Machine-learning estimates, not calculations

4H-SiC, one S atom in place of a host C atom and the Cl_i defect side by side; ML-predicted HSE06 (remark: shallow levels aren't counted); transition level above valence band (0/-1): 2.91 eV
cubic Y2O3, interstitial Ni in the first coordination shell of the O monovacancy; estimated HSE06 (remark: shallow levels aren't counted); thermodynamic charge transition level (-1/-2) from the valence band: 5.38 eV
diamond cubic Si [Fd-3m], Pd_Si-Pt_Si pair; ML-predicted HSE06 (remark: shallow levels aren't counted); +1/0 thermodynamic level (from VBM): 0.27 eV
cubic BN, first-neighbour pair formed by one Cr atom in an interstitial position and substitutional Ba on the B site; estimated HSE06 (remark: shallow levels aren't counted); ε(+2/+1) referenced to the valence band edge: 0.64 eV
rhombohedral LaAlO3, tantalum at an aluminum site beside fluorine substituting for oxygen; ML-HSE06 (remark: shallow levels aren't counted); ε(+3/+2) − E_V: 4.22 eV
alpha-quartz SiO2 [P3221], complex of substitutional beryllium on the silicon sublattice and a V_Si vacancy; ML-predicted HSE06 (remark: shallow levels aren't counted); transition level above valence band (-2/-4): 5.66 eV
wurtzite AlN, extra Cr atom between lattice sites paired with one N atom in an interstitial position at nearest-neighbour distance; ML-predicted HSE06 (remark: shallow levels aren't counted); thermodynamic charge transition level (-2/-3) from the valence band: 5.33 eV
zircon-type ZrSiO4, single Br atom replacing O directly beside an interstitial H atom; estimated HSE06 (remark: shallow levels aren't counted); transition level above valence band (+2/0): 4.16 eV
bixbyite Sc2O3, Cl_O substitutional defect immediately neighbouring the I_O substitutional defect; ML-estimated HSE06 (remark: shallow levels aren't counted); transition level above valence band (+3/+2): 0.51 eV
monoclinic HfO2, Na_Hf substitutional defect as a nearest neighbour of interstitial Fe; ML-HSE06 (remark: shallow levels aren't counted); transition level above valence band (-2/-3): 4.56 eV
zinc-blende ZnSe, vacancy of Se next to interstitial Cu; ML-estimated HSE06 (remark: shallow levels aren't counted); transition level above valence band (+3/+1): 0.65 eV
β-Ga2O3, Cd replacing a Ga atom paired with substitutional Nb on the Ga sublattice; ML-predicted HSE06 (remark: shallow levels aren't counted); thermodynamic charge transition level (+2/+1) from the valence band: 0.26 eV
ZB GaAs, single Zn atom replacing Ga adjacent to an interstitial Cr atom; estimated HSE06 (remark: shallow levels aren't counted); position of the +1/0 level above the VBM: 0.49 eV
α-Al2O3 [R-3c], Ca replacing an Al atom paired with substitutional F on the O sublattice; ML-estimated HSE06 (remark: shallow levels aren't counted); ε(+2/+1) − E_V: 0.27 eV
hexagonal La2O3, Cr_i defect with a single Mg atom replacing La as its nearest neighbour; ML-HSE06 (remark: shallow levels aren't counted); ε(+1/0) − E_V: 3.14 eV
fluorite CaF2, Al_Ca substitutional defect paired with Zr substituting for Ca at nearest-neighbour distance; ML-estimated HSE06 (remark: shallow levels aren't counted); location of ε(+1/0) above the valence band edge: 8.34 eV
monoclinic ZrO2 [P21/c], In_Zr substitutional defect paired with the La_Zr substitutional defect at nearest-neighbour distance; ML-estimated HSE06 (remark: shallow levels aren't counted); position of the 0/-2 level above the VBM: 1.31 eV
crystalline InGaZnO4, with Ga and Zn ordered in rows, Be on Zn's site next to interstitial F; ML-predicted HSE06 (remark: shallow levels aren't counted); transition level above valence band (+1/0): 0.6 eV
tetragonal SrTiO3 [I4/mcm], nearest-neighbour configuration of Y occupying one Sr site and the F_i defect; ML-estimated HSE06 (remark: shallow levels aren't counted); position of the +2/+1 level above the VBM: 0.45 eV
fluorite CeO2, complex of a vacancy on the O sublattice and a single Na interstitial at nearest-neighbour separation; estimated HSE06 (remark: shallow levels aren't counted); +3/+1 thermodynamic level (from VBM): 2.61 eV